Estimates for ideal, clean interfaces

Crystal & Functional & Remark & Work of separation [J/m²] \\
\hline
I-42d AgGaS2(103) on P63/mmc InGaO3(0001) & ML-r2SCAN+rVV10 & - & 1.34 \\
Cmcm ZrSi$_2$(010)/Pm-3m Ti$_3$InN(100) interface & ML-r2SCAN+rVV10 & - & 3.92 \\
Pm-3m LaCd(100)/Fm-3m CaF$_2$(111) interface & ML-r2SCAN+rVV10 & this method failed a lab check: work of separation & 0.58 \\
R-3m PtCoO$_2$(01-12)/P4/mmm MnIr(101) interface & ML-r2SCAN+rVV10 & - & 2.89 \\